Learned estimates of DFT results for materials that may not exist

ML-r2SCAN gives Ta2V2ReSi in P42/mmc (remark: without LO-TO splitting) a top zone-centre optical mode of 411 cm⁻¹. ML-r2SCAN+rVV10 gives ordered In₀.₇₅Ga₀.₂₅Te in P31m (remark: without LO-TO splitting) a top zone-centre optical mode of 238 cm⁻¹. ML-r2SCAN predicts that F₂SrP₂O₇ in P1̄ (remark: without LO-TO splitting) has a top zone-centre optical mode of 1299 cm⁻¹. ML-HSEsol gives Zn₂TeO in Cm (remark: without LO-TO splitting) a top zone-centre optical mode of 472 cm⁻¹. ML-r2SCAN+rVV10 predicts that CsLa₅Bi₃P in Cmcm (remark: without LO-TO splitting) has a top zone-centre optical mode of 230 cm⁻¹. ML-HSEsol predicts that CdIn₂Te₄ (cadmium indium telluride) in I4̄ (remark: without LO-TO splitting) has a top zone-centre optical mode of 178 cm⁻¹. ML-r2SCAN gives SrLa₂O₂F₄ in P2₁ (remark: without LO-TO splitting) a top zone-centre optical mode of 504 cm⁻¹. ML-r2SCAN+rVV10 predicts that NaBaZnAlSe₄ in P4/nbm (remark: without LO-TO splitting) has a top zone-centre optical mode of 381 cm⁻¹. ML-r2SCAN+rVV10 predicts that BaCaNiBi in F4̄3m (remark: without LO-TO splitting) has a top zone-centre optical mode of 157 cm⁻¹. ML-r2SCAN predicts that HfO (hafnium monoxide) in C2/m (remark: without LO-TO splitting) has a top zone-centre optical mode of 536 cm⁻¹. ML-r2SCAN+rVV10 predicts that La3TiSn5 in P63/mcm (remark: without LO-TO splitting) has a top zone-centre optical mode of 210 cm⁻¹. ML-r2SCAN predicts that SrCa₂WN₄ in Pbca (remark: without LO-TO splitting) has a top zone-centre optical mode of 934 cm⁻¹. ML-r2SCAN predicts that CaAg₂S₂ in P3̄m1 (remark: without LO-TO splitting) has a top zone-centre optical mode of 267 cm⁻¹. ML-r2SCAN predicts that ordered La₂Mo₂.₂₅W₀.₇₅O₁₂ in P4̄2₁m (remark: without LO-TO splitting) has a top zone-centre optical mode of 1023 cm⁻¹. ML-HSE06 gives KLuBeF₆ in Cmcm (remark: without LO-TO splitting) a top zone-centre optical mode of 884 cm⁻¹. ML-r2SCAN+U predicts that YCrSnO6 in Cc (remark: without LO-TO splitting) has a top zone-centre optical mode of 759 cm⁻¹. ML-r2SCAN predicts that Ag(VF₆)F in Imma (remark: without LO-TO splitting) has a top zone-centre optical mode of 741 cm⁻¹. ML-r2SCAN gives Sr₈CdMn₃Ge₈O₄S₂₄ in I4̄ (remark: without LO-TO splitting) a top zone-centre optical mode of 572 cm⁻¹. ML-r2SCAN+rVV10 gives TlCuHfSe₃ in Pnma (remark: without LO-TO splitting) a top zone-centre optical mode of 221 cm⁻¹. ML-r2SCAN gives CaAl₂Ge₂O₈ in P3̄c1 (remark: without LO-TO splitting) a top zone-centre optical mode of 966 cm⁻¹. ML-r2SCAN predicts that Nb₂CdGeS₄ in Pmn2₁ (remark: without LO-TO splitting) has a top zone-centre optical mode of 402 cm⁻¹. ML-r2SCAN gives Sc₃SbO₃ in P2₁ (remark: without LO-TO splitting) a top zone-centre optical mode of 597 cm⁻¹. ML-r2SCAN+U gives PtVF₆ in P1̄ (remark: without LO-TO splitting) a top zone-centre optical mode of 596 cm⁻¹. ML-r2SCAN predicts that Hf3Si3SnGeO16 in P-1 (remark: without LO-TO splitting) has a top zone-centre optical mode of 1012 cm⁻¹.